Surrogate-model predictions

orthorhombic Ti6Ge5(010)/orthorhombic barium metaniobate (010) interface / surrogate r2SCAN+rVV10 (remark: this method failed a lab check: work of separation) / work of separation: 1.19 J/m²
fcc palladium(111)/monoclinic molybdenum dioxide (010) interface / surrogate r2SCAN+rVV10 / work of separation: 1.75 J/m²
monoclinic Ni3Sn4(100)/cubic iron(111) interface / surrogate r2SCAN+rVV10 / work of separation: 3.67 J/m²
monoclinic indium tantalate (010)/tetragonal platinum(II) sulfide (101) interface / surrogate r2SCAN+rVV10 / work of separation: 0.7 J/m²
tetragonal dicobalt boride (101)/tetragonal copper dialuminide (101) interface / surrogate r2SCAN+rVV10 / work of separation: 3.95 J/m²
iridium(001)–barium tungstate (001) (scheelite structure) interface / surrogate r2SCAN+rVV10 (remark: this method failed a lab check: a work of adhesion's change between two substrates) / work of separation: 1.07 J/m²
hexagonal Pd2Ge(10-10)/hexagonal Zr3Al3C5(0001) interface / surrogate r2SCAN+rVV10 / work of separation: 3.04 J/m²
Pm-3m HoHg(100) on I4/mmm TiAl3(112) / surrogate r2SCAN+rVV10 / work of separation: 2.61 J/m²
C15 ZrW2(110)/cubic lithium bromide (110) interface / surrogate r2SCAN+rVV10 (remark: this method failed a lab check: work of separation) / work of separation: 1.04 J/m²
hexagonal LiPd(10-10)/cubic strontium sulfide (100) interface / surrogate r2SCAN+rVV10 (remark: this method failed a lab check: work of separation) / work of separation: 1.23 J/m²
P-6m2 ZrTe(11-20) on P4/nmm CaHI(001) / surrogate r2SCAN+rVV10 (remark: this method failed a lab check: work of separation) / work of separation: 0.27 J/m²
Pm-3n Nb3Au(111) on Fm-3m Cu(110) / surrogate r2SCAN+rVV10 / work of separation: 4.08 J/m²
lead(001)–zirconium carbide (110) (rock salt structure) interface / surrogate r2SCAN+rVV10 (remark: this method has passed no lab check, and failed one on pairs that react) / work of separation: 2.13 J/m²
antifluorite dirhodium phosphide (111)/CsCl-type TbZn(111) interface / surrogate r2SCAN+rVV10 / work of separation: 3.23 J/m²
cubic HfRu(100)/orthorhombic dicobalt silicide (001) interface / surrogate r2SCAN+rVV10 / work of separation: 4.73 J/m²
hexagonal praseodymium(0001)/tetragonal strontium orthotitanate (001) interface / surrogate r2SCAN+rVV10 (remark: this method failed a lab check: work of separation) / work of separation: 1.34 J/m²